GaSeF (P4/nmm) | ML-r2SCAN meta-GGA | εs 10.3
Cd3SeTe2 (311) (Cmc2_1) | ML-r²SCAN+rVV10 | surface formation energy 0.37 J m-2